- CaCuP in P63/mmc, Ca on Cu's site: ML-r2SCAN with HSE06 band edges (remark: further charges may be stable) transition level above valence band (+1/0) 0.4 eV
- Bi3PtFe4 in I4/mmm, (001) surface: ML-DFT (r2SCAN) work function 4.1 eV
- C₁₂H₁₂Cl₃TaO₂ in P1̄: ML-r2SCAN+rVV10 electron effective mass 12 electron masses
- amorphous germanium-silicon-tellurium-selenium (4 at.% Ge, 50 at.% Si, 6 at.% Te and 40 at.% Se): an ML model of a learned potential density 3.4 g/cm³
- Al₂O₃ with a RhPb overlayer: ML-DFT (r2SCAN) (remark: a learned potential made the glass; this method failed a lab check) effective work function 4.2 eV
- CdPb₃Rb₆S₁₃Se₄Zn₇ in P1̄: ML-DFT (r2SCAN) mean lattice thermal conductivity with one isotope of each element at 300 K by the Boltzmann equation in r2SCAN 0.5 W/(m K)
- bcc Ta, Ag at infinite dilution: ML-DFT (r2SCAN) heat of solution from its element 1.0 eV
- (101) BaS₃ surface in P4̄2₁m: ML-r2SCAN+rVV10 ionization energy 4.6 eV
- amorphous arsenic-antimony-selenium (7 at.% As, 35 at.% Sb and 58 at.% Se): an ML model of a learned potential density 5.1 g/cm³
- Ba₂Ti₅Zn₅ in Pmmm: ML-DFT (r2SCAN) bulk modulus 59 GPa
- (010) CuPd₂Pt surface in Pmmn: ML-DFT (r2SCAN) work function 5.1 eV
- Ba3Pd2P3 in P-62m, (20-21) surface: ML-DFT (r2SCAN) surface energy 0.7 J/m²
- amorphous silicon-tellurium (13 at.% Si and 87 at.% Te): ML-r2SCAN+D3 (remark: a learned potential made the glass) predicted gap without tail states 1.0 eV
- Al₃La₂Pd₃Tb in P4̄3m: ML-DFT (r2SCAN) formation energy -0.8 eV per atom
- CaO₁₁Ta₄ in P6₃22, interstitial H atom (Hᵢ): an ML model of the study of a defect (r2SCAN, against HSE06's band edges) (remark: further charges may be stable) defect's formation energy in mid-gap, under the growth that favours it 0.2 eV
- CdNiS2 in Pna21, Pr on Cd's site: ML-hybrid DFT (HSE06) (remark: further charges may be stable; 4f levels left out) transition level above valence band (+1/0) 1.7 eV